{"compound": "WIr₈", "space_group": "I4/mmm", "method": "ML-r²SCAN", "Q_LSP (−ε′/ε″) at 633 nm": 0.20}
{"compound": "BAuSn", "space_group": "P6₃/mmc", "method": "ML-r²SCAN", "Q_LSP (−ε′/ε″) at 633 nm": 0.62}
{"compound": "Mg₁₄ZnIn", "space_group": "P-6m2", "method": "ML-r²SCAN", "Q_LSP (−ε′/ε″) at 633 nm": 2.82}
{"compound": "MgPd₃In₂", "space_group": "P-3m1", "method": "ML-r²SCAN", "Q_LSP (−ε′/ε″) at 633 nm": 2.66}
{"compound": "Sr2CoAuAl4", "space_group": "Amm2", "method": "ML-r²SCAN", "Q_LSP (−ε′/ε″) at 633 nm": 0.18}
{"compound": "IrPdZnAl", "space_group": "P4mm", "method": "ML-r²SCAN", "Q_LSP (−ε′/ε″) at 633 nm": 0.24}
{"compound": "Ba₃ScGe₄O₁₂", "space_group": "Im-3m", "method": "ML-r²SCAN+rVV10", "Q_LSP (−ε′/ε″) at 633 nm": 0.00}
{"compound": "Ag2Au6La", "space_group": "C2/m", "method": "ML-r²SCAN", "Q_LSP (−ε′/ε″) at 633 nm": 0.84}
{"compound": "GaFe₃SbRu₉Pt₂", "space_group": "Pmmn", "method": "ML-r²SCAN", "Q_LSP (−ε′/ε″) at 633 nm": 0.26}
{"compound": "Cr3Co2Ga2", "space_group": "R3m", "method": "ML-r²SCAN", "Q_LSP (−ε′/ε″) at 633 nm": 0.01}
{"compound": "ordered Ba₂.₂₅Sr₀.₇₅Al₄PdPt₃", "space_group": "P-42m", "method": "ML-r²SCAN", "Q_LSP (−ε′/ε″) at 633 nm": 0.42}
{"compound": "LaYRh₄Si₄", "space_group": "P4/mmm", "method": "ML-r²SCAN", "Q_LSP (−ε′/ε″) at 633 nm": 0.12}
{"compound": "Ba₂Au₆P₅", "space_group": "R3", "method": "ML-r²SCAN", "Q_LSP (−ε′/ε″) at 633 nm": 0.02}
{"compound": "Y₃AgAl₃Sn₂", "space_group": "P-62m", "method": "ML-r²SCAN", "Q_LSP (−ε′/ε″) at 633 nm": 0.02}
{"compound": "Ni₄Zn", "space_group": "I4/m", "method": "ML-r²SCAN", "Q_LSP (−ε′/ε″) at 633 nm": 0.62}
{"compound": "Zr3Bi", "space_group": "Pmma", "method": "ML-r²SCAN", "Q_LSP (−ε′/ε″) at 633 nm": 0.02}
{"compound": "CaY₄Al₄Zn₂Ir₂", "space_group": "Cm", "method": "ML-r²SCAN", "Q_LSP (−ε′/ε″) at 633 nm": 0.17}
{"compound": "YTa₂Se₆", "space_group": "P4₂/nmc", "method": "ML-r²SCAN", "Q_LSP (−ε′/ε″) at 633 nm": 0.00}
{"compound": "CaMgNi", "space_group": "Pnma", "method": "ML-r²SCAN", "Q_LSP (−ε′/ε″) at 633 nm": 0.57}
{"compound": "LaYCa₁₀", "space_group": "Pmmm", "method": "ML-r²SCAN", "Q_LSP (−ε′/ε″) at 633 nm": 1.41}
{"compound": "Y5Pd3", "space_group": "P63/mcm", "method": "ML-r²SCAN", "Q_LSP (−ε′/ε″) at 633 nm": 0.37}
{"compound": "Mo₃LiB₇", "space_group": "Fmm2", "method": "ML-r²SCAN", "Q_LSP (−ε′/ε″) at 633 nm": 0.15}
{"compound": "BaRh4O3", "space_group": "P4/mmm", "method": "ML-r²SCAN", "Q_LSP (−ε′/ε″) at 633 nm": 0.20}
{"compound": "Sr₆Rh₂Ge", "space_group": "Fmmm", "method": "ML-r²SCAN+rVV10", "Q_LSP (−ε′/ε″) at 633 nm": 0.20}